Properties predicted by machine learning for materials that may not exist (not simulated directly).

ML-DFT (r2SCAN) run on Be13Si3B6C2 (P1, triclinic) finished: formation energy = -0.06 eV per atom
ML-DFT (r2SCAN) run on Hf7Ta8Mo6Au (R-3m) finished: plasma frequency = 3.40 eV
ML-DFT (r2SCAN) run on (101) Pt3As2 surface (Ibam, orthorhombic) finished: surface energy = 0.79 J/m²
ML-DFT (r2SCAN) run on Cs2Li(NH2)3 (P42/m) (remark: without LO-TO splitting) finished: highest zone-center phonon frequency = 3439 cm⁻¹